Surrogate-model predictions

With ML-estimated r2SCAN+rVV10, we obtain for P4/mmm BaNb4O6(001) on P-3m1 ZrTe2(0001) a work of separation of 0.9 J/m².
With ML-estimated r2SCAN+rVV10, we obtain for Pbcn V2C(110) on P4/nmm ZrSiS(001) a work of separation of 2.57 J/m².
With ML-estimated r2SCAN+rVV10, we obtain for Be(0001) on TiO2(110) (brookite structure) (remark: this method failed a lab check: a work of adhesion's change between two substrates) a work of separation of 0.89 J/m².
With ML-estimated r2SCAN+rVV10, we obtain for BaPd(010) (Cmcm) on a TaAs2(10-1) (C2/m) substrate a work of separation of 1.52 J/m².
Calculations on LaS(100) (Fm-3m) on a SrCaSi(001) (Pnma) substrate with ML-estimated r2SCAN+rVV10 (remark: this method failed a lab check: work of separation) yield a work of separation of 0.86 J/m².
Calculations on LaPd3(110) (Pm-3m) on a Mg(10-11) (P63/mmc) substrate with ML-estimated r2SCAN+rVV10 yield a work of separation of 2.95 J/m².
Calculations on CaCN2(01-12) (R-3m) on a PrOI(001) (P4/nmm) substrate with ML-estimated r2SCAN+rVV10 yield a work of separation of 0.22 J/m².
Calculations on TaAs(001) (I41md) on a Ho2O2Se(01-11) (P-3m1) substrate with ML-estimated r2SCAN+rVV10 (remark: this method failed a lab check: work of separation) yield a work of separation of 1.69 J/m².
Calculations on the Bi(0001)/matlockite-structured LaOCl(001) interface with ML-estimated r2SCAN+rVV10 (remark: this method failed a lab check: a work of adhesion's change between two substrates) yield a work of separation of 0.27 J/m².
With ML-estimated r2SCAN+rVV10, we obtain for Al(100) (Fm-3m) on an InTe(100) (Fm-3m) substrate a work of separation of 0.81 J/m².
With ML-estimated r2SCAN+rVV10, we obtain for ScSb(100) (Fm-3m) on a TiB(101) (Pnma) substrate a work of separation of 2.44 J/m².
With ML-estimated r2SCAN+rVV10, we obtain for TbMg(100) (Pm-3m) on a SrSn(010) (Cmcm) substrate a work of separation of 1.15 J/m².
Calculations on Im-3m Na(110) on Pnma SrSnO3(001) with ML-estimated r2SCAN+rVV10 (remark: this method failed a lab check: work of separation) yield a work of separation of 1.43 J/m².
With ML-estimated r2SCAN+rVV10, we obtain for Ce(111) on MgCO3(10−14) (calcite structure) (remark: this method failed a lab check: a work of adhesion's change between two substrates) a work of separation of 0.82 J/m².
With ML-estimated r2SCAN+rVV10, we obtain for HoTl(100) (Pm-3m) on a CaMoO4(001) (I41/a) substrate (remark: this method failed a lab check: work of separation) a work of separation of 2.86 J/m².
Calculations on Ti3AlC(100) (Pm-3m) on a TaO2(100) (P42/mnm) substrate with ML-estimated r2SCAN+rVV10 yield a work of separation of 2.46 J/m².